Rough figures, taken from calculations and perturbed at random

Q: What does approximate HSE06 give for a C–Cl defect pair (C_Si–Cl_i) in Si (elemental silicon)?
A: The binding energy (positive if bound) for E_F at the CBM is 0.73 eV.

Q: What does approximate HSE06 give for an Y–vacancy defect pair (YAl–VO) in α-aluminum(III) oxide?
A: The binding energy (positive if bound) for neutral defects is 0.5 eV.

Q: What does approximate HSE06 give for N on O's site next to N on O's site in alpha-quartz SiO2 in P3221 (remark: the host may rearrange around N_O–N_O(0); N_O–N_O(0) may not be converged)?
A: The binding energy (positive if bound) for neutral defects is 1.03 eV.

Q: What does approximate HSE06 give for an Al–O defect pair (Al_Si–O_i) in 4H-carborundum in P6_3mc?
A: The binding energy (positive if bound) for Al_Si⁰ + O_i⁺ -> (Al_Si–O_i)⁺ is 1.29 eV.

Task: estimate the approximate HSE06 result for a Ti–vacancy defect pair (TiZr–VZr) in monoclinic zirconium(IV) oxide (remark: the host may rearrange around Ti_Zr–v_Zr(0); Ti_Zr–v_Zr can rearrange into a lower defect; the host may rearrange around v_Zr(0); v_Zr can rearrange into a lower defect).
Answer: binding energy (positive if bound) for Ti_Zr⁰ + V_Zr⁰ -> (Ti_Zr–V_Zr)⁰ 0.5 eV

Task: estimate the approximate HSE06 result for Ba on Hf's site next to W on Hf's site in monoclinic HfO2 in P21/c.
Answer: binding energy (positive if bound) for Ba_Hf²⁻ + W_Hf⁰ -> (Ba_Hf–W_Hf)²⁻ 0.1 eV